Estimated by a model fitted to DFT

## diniobium carbide (100) [Pnma] grown on trinickel diselenide (10-11) [R32]
surrogate r²SCAN+rVV10 results
ideal work of separation (W$_{sep}$): 2.63 J/m²

## Fm-3m GeTe(100) on Fm-3m Rb2Se(111)
surrogate r²SCAN+rVV10 results
ideal work of separation (W$_{sep}$): 0.19 J/m²

## tungsten (110) [Im-3m] grown on SrCuAs (10-10) [P6$_3$/mmc]
surrogate r²SCAN+rVV10 results
remark: this method failed a lab check: work of separation
ideal work of separation (W$_{sep}$): 2.07 J/m²

## vanadium aluminum carbide (0001) [P6$_3$/mmc] grown on platinum (110) [Fm-3m]
surrogate r²SCAN+rVV10 results
ideal work of separation (W$_{sep}$): 5.8 J/m²